formula, space group, theory, ε_2^inter(0.5 eV)
monoclinic Tb2Rh3Si5, "C2/c, No. 15", ML-r²SCAN, 61
ZrMnGaRh, Fm-3m, ML-r²SCAN, 43.2
VRh5In4, P4/mmm, ML-r²SCAN, 62
tetragonal TaRhIrGa, "I-4m2, No. 119", ML-r²SCAN, 37.4